Estimated by a model fitted to DFT

According to surrogate r²SCAN+rVV10, P63/mmc TaS2(0001) on Pm-3m MgAu(111) has an interfacial work of separation of 1.59 J/m^2.